Estimates, from a fitted model

For each compound: ML-estimated highest phonon frequency [THz]; ML-estimated formation enthalpy per atom [eV/atom]; ML-estimated melting point [kelvin]; ML-estimated polycrystalline bulk modulus [GPa]
P₄InCo₃ [Pnma, orthorhombic] 12.9 -0.46 1400 150
CsCuNO₄ 43.1 -0.9 710 24
manganese indium iron oxide (MnIn₂FeO₆) 20.0 -1.9 1800 180
N₂PtC₂ 80.6 0.29 650 27
indium trichloride (InCl₃) 9.25 -1.4 680 13
Mg₂As₁.₄₂P₀.₅₈O₇ 34.1 -2.4 1400 110
LaGdSbH₂ 24.0 -1.0 1600 63
H₁₂O 111 -0.07 55 2.4
trisodium orthovanadate (Na₃VO₄) [Pmn2₁, orthorhombic] 25.9 -2.3 1200 47
NaCd2HSe2O7 36.5 -1.3 940 50
Cs₉SbP₆Br₃₀ 11.0 -1.1 750 11
As₂Cu₃S₈ 12.8 -0.18 740 39
Te₄Ru₃ [R3̄m, rhombohedral] 7.43 -0.27 1400 72
manganese platinum selenide (MnPtSe₄) 7.16 -0.48 1200 52
Ce₂InCl₃O₁₂ 31.9 -1.4 740 29
lanthanum ruthenium carbide (La₁₁Ru₁₂C₁₈) [I4̄3m, cubic] 29.9 -0.35 1800 140